selenium (Se) (Pnnm, orthorhombic), (011) face / ML-r2SCAN+rVV10 / surface energy γ 0.18 J m-2